Output of a DFT surrogate for materials that may not exist (not simulated directly).

With ML-r2SCAN+rVV10 with HSE06 band edges, we obtain for Au(111) on CaMoO4(112) (scheelite structure) an electron barrier of 1.39 eV. With ML-r2SCAN+rVV10 with HSE06 band edges, we obtain for the Rh(111)/fluorite-type CeO2(111) interface an electron barrier of 0.90 eV.